Machine-learning estimates for known or invented materials (not simulated directly)

1. Na3MoNi3 (C2): ML-DFT (r2SCAN) estimated band gap 0.00 eV
2. a-SiO₂/a-HfO₂ interface with B–La oxide interlayer (cation ratio 50:50): ML-DFT (r2SCAN) (remark: a learned potential made the glass; this method failed a lab check; the HfO2 is largely crystalline) threshold voltage shift -0.466 V
3. Sb₂Te(0001)/BiAlO₃(112̄0) contact: ML-r2SCAN+rVV10 with HSE06 band edges (remark: this method failed a lab check) φ_Bn 0.94 eV
4. stack with a mixed oxide of beryllium (50%) and samarium (50%) between amorphous SiO₂ and amorphous HfO₂ at a coverage of 10.9×10¹⁴ cations/cm²: ML-DFT (r2SCAN) (remark: a learned potential made the glass; this method failed a lab check; the HfO2 is largely crystalline) threshold voltage shift -0.268 V
5. titanium ditelluride contact to ML palladium disulfide: ML-r2SCAN+rVV10 with HSE06 band edges (remark: this method failed a lab check) φ_Bn 0.97 eV
6. La₂NiGa₃ (P6/mmm, no. 191), (112̄1) face: ML-DFT (r2SCAN) specific surface energy 1.01 J/m^2
7. zirconium ditelluride contact to ML platinum ditelluride: ML-r2SCAN+rVV10 ideal work of separation (unrelaxed) 0.26 J/m^2
8. Sc₂MnRu₅Si₂ (P4/mbm, no. 127), (101) face: ML-DFT (r2SCAN) specific surface energy 2.38 J/m^2
9. Si₀.₇₈₁₂₅Ge₀.₂₁₈₇₅/Si₀.₈₇₅Sn₀.₁₂₅ heterojunction on Si(001): ML-HSE06 + spin-orbit coupling (remark: this method failed a lab check) conduction band discontinuity ΔE_c (positive if higher in the second layer) -0.11 eV
10. Pm-3n Nb3Te(111) on R-3c Al2O3(0001): ML-r2SCAN+rVV10 (remark: this method failed a lab check) work of separation W_sep 2.19 J/m^2
11. Mg2SrCdS4 (I-42m): ML-hybrid DFT (HSE06) high-frequency dielectric constant ε_∞ 4.35
12. Ni₃Ir₂ (R3̄m, no. 166), (011̄8) face: ML-RPBE E_ad of C using RPBE 1.56 eV